Estimates, from a fitted model

Columns: ML-estimated volume per atom [Å³]; ML-estimated fusion temperature [K]; ML-estimated Young's modulus [GPa]
CuCaP2S7: 21.5, 935, 43
vanadium molybdenum oxide V2MoO4: 10.73, 1994, 170
C2TeNbH6Cl5: 17.48, 460, 15
gadolinium titanium chromium oxide Gd3Ti5Cr15O37: 10.43, 2059, 250
potassium aluminum selenide KAlSe2: 28.3, 1118, 26
Ti3.68Zn0.32SnH6N2O2: 9.56, 1118, 130
V3AsB: 12.18, 2045, 270
magnesium palladium sulfide MgPd3S4: 17.54, 1351, 77